These calculated values have been blurred a little, so none is exact

compound & symmetry & case & method & remark & result \\
\hline
AlN (aluminum nitride) & - & $\mathrm{H_{i}}$-$\mathrm{Ti_{Al}}$ complex & approximate HSE & - & binding energy of the complex (energy cost of separating the pair) for $\mathrm{Ti_{Al}}^{-}$ + $\mathrm{H_{i}}^{-}$ -> ($\mathrm{Ti_{Al}}$–$\mathrm{H_{i}}$)$^{2-}$ 0.1 eV \\
YOF & R-3m & Ca migration by the interstitial mechanism, rhombohedral, charge +2 & approximate HSE & In r2SCAN the search met a form with two or more host atoms on other elements' sites, 2.2 eV under the path's top & migration barrier in all three dimensions 4.12 eV \\
GaN (gallium nitride) & - & $\mathrm{F_{N}}$-$\mathrm{Cd_{Ga}}$ complex & approximate HSE & - & binding energy of the complex (energy cost of separating the pair) for n-type limit, E$_{F}$ = E$_{c}$ 0.9 eV \\
Si & - & $\mathrm{Cl_{i}}$-$\mathrm{C_{Si}}$ complex & approximate HSE & - & binding energy of the complex (energy cost of separating the pair) for $\mathrm{C_{Si}}^{0}$ + $\mathrm{Cl_{i}}^{+}$ -> ($\mathrm{C_{Si}}$–$\mathrm{Cl_{i}}$)$^{+}$ 0.48 eV \\
zinc blende SZn & - & $\mathrm{V_{Zn}}$-$\mathrm{Al_{Zn}}$ complex & approximate HSE & the host may rearrange around Al_Zn–v_Zn(+1) & E$_{CBM}$ - E(+/−) 2.48 eV \\
o-HfO$_{2}$ & Pca2$_{1}$ & $\mathrm{Ta_{Hf}}$-$\mathrm{Si_{Hf}}$ complex & approximate HSE & the host may rearrange around Si_Hf–Ta_Hf(+3) & binding energy of the complex (energy cost of separating the pair) for $\mathrm{Si_{Hf}}^{+}$ + $\mathrm{Ta_{Hf}}^{+}$ + h⁺ -> ($\mathrm{Si_{Hf}}$–$\mathrm{Ta_{Hf}}$)$^{3+}$ 0.38 eV \\
alpha-quartz SiO2 & P3221 & B on Si's site next to P on Si's site & approximate HSE & the host may rearrange around B_Si–P_Si(-2) & E$_{CBM}$ - E(0/2−) 0.66 eV \\
sinoite (N$_{2}$OSi$_{2}$) & - & $\mathrm{V_{Si}}$-$\mathrm{V_{O}}$ complex & approximate HSE & v_O–v_Si(-4) may not be converged; v_Si(-4) may not be converged; v_Si can rearrange into a lower defect & binding energy of the complex (energy cost of separating the pair) for $\mathrm{V_{O}}^{0}$ + $\mathrm{V_{Si}}^{4-}$ -> ($\mathrm{V_{O}}$–$\mathrm{V_{Si}}$)$^{4-}$ 1.25 eV \\